Machine-learning estimates, not calculations

ML-r²SCAN+rVV10 gives an Y2BiO2(001)/MoP2(111) stack an interfacial work of separation of 2.52 J/m2.

ML-r²SCAN+rVV10 gives a Be(10-10)/cubic La(111) stack an interfacial work of separation of 2.99 J/m2.

ML-r²SCAN+rVV10 gives a ScPt3(100)/LaCuOSe(102) stack (remark: this method failed a lab check: work of separation) an interfacial work of separation of 1.86 J/m2.

ML-r²SCAN+rVV10 gives Sc(0001) deposited on corundum-structured Ga2O3(0001) (remark: this method failed a lab check: a work of adhesion's change between two substrates) an interfacial work of separation of 3.08 J/m2.

ML-r²SCAN+rVV10 gives a PbTi3O7(100)/GeSe(001) stack an interfacial work of separation of 0.62 J/m2.

ML-r²SCAN+rVV10 predicts that Li(110) on ZrO2(111) (baddeleyite structure) (remark: this method failed a lab check: a work of adhesion's change between two substrates) has an interfacial work of separation of 1.18 J/m2.

ML-r²SCAN+rVV10 gives a HfW2(111)/RbDyO2(0001) stack (remark: this method failed a lab check: work of separation) an interfacial work of separation of 0.5 J/m2.

ML-r²SCAN+rVV10 gives a NdSe(100)/PrOCl(001) stack (remark: this method failed a lab check: work of separation) an interfacial work of separation of 0.79 J/m2.

ML-r²SCAN+rVV10 predicts that a PdSb2(100)/Ni2B(101) stack has an interfacial work of separation of 2.21 J/m2.

ML-r²SCAN+rVV10 predicts that a Ni3S2(10-11)/K2PtS2(001) stack (remark: this method failed a lab check: work of separation) has an interfacial work of separation of 0.41 J/m2.

ML-r²SCAN+rVV10 predicts that a Ta3S2(010)/TiAl(101) stack has an interfacial work of separation of 1.64 J/m2.

ML-r²SCAN+rVV10 gives I4/mmm MoSi2(110) on Pm-3m ScPt3(110) an interfacial work of separation of 4.63 J/m2.

ML-r²SCAN+rVV10 gives R-3m PdCoO2(0001) on Pm-3n V3Ge(110) an interfacial work of separation of 5.64 J/m2.

ML-r²SCAN+rVV10 gives a CrB(010)/Co2MnSi(111) stack an interfacial work of separation of 5.22 J/m2.

ML-r²SCAN+rVV10 gives Pbcn Mo2C(101) on P63/mmc Mg(10-11) an interfacial work of separation of 2.88 J/m2.

ML-r²SCAN+rVV10 predicts that Fm-3m ThN(100) on P-31m Li2ZrF6(10-11) (remark: this method failed a lab check: work of separation) has an interfacial work of separation of 0.86 J/m2.

ML-r²SCAN+rVV10 predicts that Zn(0001) deposited on Ti-terminated PbTiO3(100) (remark: this method failed a lab check: a work of adhesion's change between two substrates) has an interfacial work of separation of 0.69 J/m2.

ML-r²SCAN+rVV10 predicts that a ScGe(001)/Nb3Sn(111) stack has an interfacial work of separation of 2.83 J/m2.

ML-r²SCAN+rVV10 predicts that Pnma PdGe(101) on I-4 Cu2ZnGeTe4(001) (remark: this method failed a lab check: work of separation) has an interfacial work of separation of 1.37 J/m2.

ML-r²SCAN+rVV10 predicts that a Ti4O5(101)/LaYO3(001) stack (remark: this method failed a lab check: work of separation) has an interfacial work of separation of 2.08 J/m2.

ML-r²SCAN+rVV10 predicts that a LaPd3(111)/V3Si(111) stack has an interfacial work of separation of 3.12 J/m2.

ML-r²SCAN+rVV10 gives a RbTmO2(10-14)/LiTa3O8(110) stack an interfacial work of separation of 0.68 J/m2.

ML-r²SCAN+rVV10 predicts that a Ni3N(10-11)/Mg(10-11) stack has an interfacial work of separation of 3.2 J/m2.

ML-r²SCAN+rVV10 gives P213 CoSi(100) on Im-3m Fe(110) an interfacial work of separation of 3.95 J/m2.

ML-r²SCAN+rVV10 gives a Zr2Ni(211)/MnGa(001) stack an interfacial work of separation of 3.81 J/m2.

ML-r²SCAN+rVV10 gives a TaRu(111)/GaP(100) stack (remark: this method failed a lab check: work of separation) an interfacial work of separation of 3.59 J/m2.

ML-r²SCAN+rVV10 gives an Y2BiO2(001)/PtSn2(110) stack an interfacial work of separation of 2.26 J/m2.

ML-r²SCAN+rVV10 predicts that a Ti2InN(0001)/PrB6(111) stack has an interfacial work of separation of 4.12 J/m2.

ML-r²SCAN+rVV10 gives a Ca(110)/BaWO4(001) stack (remark: this method failed a lab check: work of separation) an interfacial work of separation of 0.75 J/m2.

ML-r²SCAN+rVV10 gives an AlB2(0001)/Hf2Si(101) stack an interfacial work of separation of 3.79 J/m2.

ML-r²SCAN+rVV10 predicts that P63/mmc Ti(10-11) on Im-3m Cr(100) has an interfacial work of separation of 3.69 J/m2.

ML-r²SCAN+rVV10 predicts that a ScNi2(111)/Ac2O3(0001) stack (remark: this method failed a lab check: work of separation) has an interfacial work of separation of 1.56 J/m2.